Approximate values from a learned model for known or invented materials (not calculations):

## wolframite-type gallium niobate, at T = 300 K
ML-r2SCAN results
isotopically pure lattice thermal conductivity: 8 W/(m K)